Neural-network predictions for known or invented materials:

When calcium-cobalt-tungsten-carbon metallic glass (65 at.% Ca, 13 at.% Co, 12 at.% W and 10 at.% C) is calculated with ML-r²SCAN (remark: a learned potential made the glass), the mass density is 2.98 g/cm^3.
We ran ML-r²SCAN on InRh₄Sn₃Sr₂ (P-4m2) and found that its rigidity modulus is 27.7 GPa.
When amorphous Hf0.8Ho0.2O1.9 on Si is calculated with ML-r²SCAN with hybrid band edges (remark: a learned potential made the glass; this method failed a lab check; 4f levels left out), the ΔEc (Hf₀.₈Ho₀.₂O₁.₉ relative to Si) is 1.58 eV.
We ran ML-DD-RSH-CAM on a lithium interstitial in Si (Fd-3m) (remark: further charges may be stable) and found that its ε(+/0) − Ev is 1.16 eV.
We ran ML-r²SCAN+rVV10 on a (10-1)-oriented Cd₄Cl₁₂KRb₃ surface (Pm) and found that its γ_surf is 0.36 J/m^2.
We ran ML-r²SCAN on a (100)-oriented CoGeMnTi surface (F-43m) (from the bulk band edges) and found that its valence band maximum below the vacuum level is 3.63 eV.
When IrPdSn₂ (Pmma) is calculated with ML-r²SCAN, the Drude plasma energy ħΩ_p is 5.77 eV.
When OsSc₃ (Pnma) is calculated with ML-r²SCAN, the E_form is -0.37 eV per atom.